Compound, Symmetry, Method, Magnitude of the piezoelectric charge constant under hydrostatic pressure [pC/N]
orthorhombic Na3Eu(CO3)3, Ama2, ML-r2SCAN and HSE06, 1.15
monoclinic BiCrAsO6, C2, ML-r2SCAN+U and HSE06, 5.18
orthorhombic La3Gd5O12, I2_12_12_1, ML-r2SCAN and HSE06, 0.02
monoclinic KLaSiSe4, P2_1, ML-r2SCAN+rVV10 and r2SCAN, 10.31
orthorhombic CsTbGeS4, P2_12_12_1, ML-r2SCAN+rVV10 and r2SCAN, 0.00
triclinic InPTeS3, P1, ML-r2SCAN+rVV10 and r2SCAN, 3.64
tetragonal K3AsO4, I-42m, ML-r2SCAN meta-GGA, 0.13
trigonal Na2MgSi2O6, P3_2, ML-r2SCAN meta-GGA, 0.87
monoclinic SrCa(O2)2, C2, ML-r2SCAN meta-GGA, 0.22
SrGe2Te4Se, Amm2, ML-r2SCAN+rVV10 and r2SCAN, 5.03
tetragonal PbAu2F8, I422, ML-r2SCAN meta-GGA, 0.00
orthorhombic Sr3ScInS2O5, Cmc2_1, ML-r2SCAN meta-GGA, 1.68
hexagonal TmTa7O19, P-6c2, ML-r2SCAN and HSE06, 0.00
Ag2Ga2SeS3, C2, ML-r2SCAN meta-GGA, 0.35
cubic LiCu3TiSe4, P-43m, ML-r2SCAN and PBEsol+U, 0.00
orthorhombic Sn2O(CO3), P2_12_12_1, ML-r2SCAN meta-GGA, 0.09